These calculated values have been blurred a little, so none is exact

compound  case  method  remark  binding energy when E_F lies at mid-gap [eV]
monoclinic HfO2  H_i interstitial beside an extra, interstitial fluorine atom  approximate HSE06  F_i–H_i can rearrange into a lower defect; F_i can rearrange into a lower defect  0.86